Machine-learning estimates, not calculations

a film of orthorhombic barium titanate (100) on palladium sulfide (001) was studied in ML-estimated r²SCAN+rVV10, where its work of separation equals 1.03 J/m².
a film of antimony trisulfide (100) on copper tantalum sulfide (110) was studied in ML-estimated r²SCAN+rVV10, where its work of separation equals 0.46 J/m².
a film of lanthanum fluorosulfide (001) on Na2PtO2(001) was studied in ML-estimated r²SCAN+rVV10, where its work of separation equals 0.5 J/m².
Within ML-estimated r²SCAN+rVV10, a film of zirconium diboride (10-11) on lanthanum antimonide (100) is found to have a work of separation of 2.06 J/m².
Within ML-estimated r²SCAN+rVV10, a film of thorium tetrachloride (001) on Sr3As4(110) is found to have a work of separation of 0.67 J/m².
a film of barium zirconate (100) on strontium fluoride (110) was studied in ML-estimated r²SCAN+rVV10, where its work of separation equals 1.01 J/m².
R-3m Sb(0001) on P42/mnm CoGa3(111) was studied in ML-estimated r²SCAN+rVV10, where its work of separation equals 0.96 J/m².
Within ML-estimated r²SCAN+rVV10, a film of germanium(100) on zinc phosphide (001) is found to have a work of separation of 1.29 J/m².
Within ML-estimated r²SCAN+rVV10, a film of Cr5B3(001) on zirconium trialuminide (001) is found to have a work of separation of 5.25 J/m².
P4/mmm TiAl(001) on Pm-3m BaMoO3(110) was studied in ML-estimated r²SCAN+rVV10, where its work of separation equals 3.37 J/m².
P6422 TaSi2(0001) on Fm-3m Fe3Si(100) was studied in ML-estimated r²SCAN+rVV10, where its work of separation equals 4.74 J/m².
Within ML-estimated r²SCAN+rVV10, a film of Y5Si3(0001) on titanium disilicide (001) [Fddd] is found to have a work of separation of 2.44 J/m².
a film of Mo3Al2C(100) on trimolybdenum silicide (100) was studied in ML-estimated r²SCAN+rVV10, where its work of separation equals 5.21 J/m².
a film of Sc4C3(110) on cesium hexachlorostannate (110) was studied in ML-estimated r²SCAN+rVV10, where its work of separation equals 1.6 J/m².
Within ML-estimated r²SCAN+rVV10, a film of yttrium fluorosulfide (0001) on Ag2BaGeS4(001) is found to have a work of separation of 0.69 J/m².
Within ML-estimated r²SCAN+rVV10, a film of VRh3(110) on LuMg(111) is found to have a work of separation of 4.88 J/m².
Within ML-estimated r²SCAN+rVV10, R-3m HgIn(01-12) on P42/mnm SnO2(110) (remark: this method failed a lab check: work of separation) is found to have a work of separation of 1.06 J/m².
a film of Ta4N5(001) on palladium ditelluride (0001) was studied in ML-estimated r²SCAN+rVV10, where its work of separation equals 1.29 J/m².
a film of tantalum ditelluride (20-1) on dicobalt boride (110) was studied in ML-estimated r²SCAN+rVV10, where its work of separation equals 1.83 J/m².
Within ML-estimated r²SCAN+rVV10, P4/mbm Hf3Ge2(110) on P42/mnm MoO2(101) is found to have a work of separation of 3.68 J/m².
Pm-3m LuPd(100) on P42/mnm ZnSb2O6(100) was studied in ML-estimated r²SCAN+rVV10 (remark: this method failed a lab check: work of separation), where its work of separation equals 4.76 J/m².
Within ML-estimated r²SCAN+rVV10, a film of nickel(100) on ZrNi3(10-11) is found to have a work of separation of 4.25 J/m².
a film of magnesium fluoride (110) on platinum dioxide (100) was studied in ML-estimated r²SCAN+rVV10, where its work of separation equals 0.67 J/m².
Within ML-estimated r²SCAN+rVV10, a film of B13C2(01-15) on osmium(0001) is found to have a work of separation of 4.45 J/m².